Estimates, from a fitted model

ML-estimated highest phonon frequency [cm⁻¹]
Rb$_{2}$SbI$_{3}$F$_{2}$ is 340
VAg(AsSe$_{3}$)$_{2}$ is 340
S$_{0.97}$O$_{0.03}$ is 650
LaGa$_{3}$(BO$_{3}$)$_{4}$ is 1300
PdTe$_{2}$Cl is 240
BaGeWO$_{6}$ is 900
Ca0.1Mg0.9F2 is 540
neodymium digermanate is 840
CaTeCoOF7 is 760
Fe$_{3.2}$Ni$_{5.8}$S$_{8}$ is 370
ZrNiGe is 290
Cs$_{2}$LiBr(CN)$_{6}$ (space group Fm$\bar{3}$m, cubic) is 2300
Ca$_{2}$NiMoO$_{6}$ is 800
Li$_{3}$NdB$_{2}$O$_{6}$ (space group P2$_{1}$/c, monoclinic) is 1300
KBrCl4 is 380
Ho$_{2}$Sn$_{2}$S$_{7}$ is 350
CaIr$_{0.64}$Pt$_{0.36}$O$_{3}$ is 680
Cs2Na3LuSn4F16 is 540
F is 1100
Sr2CdSO6 is 1100
Mg$_{2}$As$_{0.3}$P$_{1.7}$O$_{7}$ is 1200
K$_{3}$LiTa$_{2}$Cr$_{2}$O$_{13}$ is 1000
CdCSN is 1900
Fe$_{0.73}$Cr$_{0.27}$Sb$_{2}$ is 270